* Dy₂SiO₄Se in P-1, no. 2: ML-r²SCAN static dielectric constant 15.9
* non-crystalline Sr₀.₄₉Al₀.₃₂Ge₀.₁₄Y₀.₀₅O₁.₃₂₅: an ML model of a learned potential density 3.94 g/cm³
* Mn3(AsO4)2 in P21/c, (001) surface, from the bulk band edges: ML-r2SCAN+U ionization potential 6.29 eV
* Ba₃SbAs in P2₁/c, no. 14: ML-HSE06, on the structure from r2SCAN+rVV10 electronic permittivity in HSE06 8.3
* MgNiSi₂ (10-2) in P2₁/m, no. 11: ML-RPBE adsorption energy of S by RPBE -1.47 eV
* CuNbMo₂S₆ in Pnma, no. 62, Hᵢ, in the growth limit that most favours this defect: ML-r2SCAN+rVV10 with HSE06 band edges (remark: further charges may be stable) formation energy with Fermi level in mid gap 1.47 eV
* Sc₄SbTe₃ in I4/mmm, no. 139: ML-PBEsol+SOC resistivity at 300 K 34.4 μΩ cm
* Zn₃Ni₃P₄O₁₆ in Fmmm, no. 69: ML-r2SCAN+U estimated band gap 3.67 eV
* Gd₂AlGe₂ in C2/c, no. 15, interchange of one Al atom and one Ge atom, charge: 0: ML-r²SCAN energy to exchange two nearby atoms 0.83 eV
* NbO on ZnO(10-10): ML-r2SCAN with HSE06 band edges (remark: this method failed a lab check) electron barrier -0.04 eV
* HgCdS (31.25% Hg)/In₀.₈₁₂₅Al₀.₁₈₇₅As₀.₇₅P₀.₂₅ heterostructure (substrate: MgSe(110)): ML-HSE06+SOC (remark: this method failed a lab check) electron barrier from the first layer into the second 0.47 eV
* MnCo₃NiAl₄ (150) in Cmmm, no. 65: ML-r²SCAN work function 4.45 eV